These calculated values have been blurred a little, so none is exact

compound; symmetry; system; method; remark; result
monoclinic HfO2; -; C_O-Cu_i pair; approximate HSE06; "C_O–Cu_i(+7) may not be converged; C_O–Cu_i(+5) may not be converged; a level of C_O–Cu_i may be missing"; transition level above valence band (+7/+5) 1.89 eV
wurtzite GaN; -; Li substituting for Ga and substitutional Sc on the Ga site side by side; approximate HSE06; -; transition level above valence band (+1/0) 0.09 eV
Hf0.5Zr0.5O2 in hafnia's polar orthorhombic form, with Hf and Zr in alternate (001) planes; -; C_O substitutional defect and C occupying one O site on neighbouring sites; approximate HSE06; a level of C_O–C_O may be missing; ε(-2/-4) above the valence band maximum 4.92 eV
α-Al2O3; R-3c; C_Al-Ga_Al pair; approximate HSE06; "C_Al–Ga_Al(-1) has rearranged away from the named sites; C_Al–Ga_Al(-4) has rearranged away from the named sites; the host may rearrange around C_Al–Ga_Al(-4); C_Al–Ga_Al(-4) may not be converged"; thermodynamic charge transition level (-1/-4) from the valence band 5.9 eV
m-ZrO2; -; vacancy left by a missing O atom adjacent to a single O vacancy; approximate HSE06; -; transition level above valence band (+3/+2) 3.99 eV
4H-SiC; -; nearest-neighbor pair of a Si_C substitution and Cl in place of one C atom; approximate HSE06; -; transition level for +2/+1 relative to the VBM 1.95 eV
β-Ga2O3; -; In_Ga-Zn_Ga complex; approximate HSE06; -; energy of the +1/0 transition above the valence band top 0.81 eV